## GdGaS3 (100) [Pnma] covered by cubic ZrB12 (110)
ML-r²SCAN+rVV10 with HSE06 band edges results
remark: this method failed a lab check; 4f levels left out
n-type SBH: 0.62 eV

## Ta(110) on TeO2(101) (paratellurite structure)
ML-r²SCAN+rVV10 with HSE06 band edges results
n-type SBH: 1.67 eV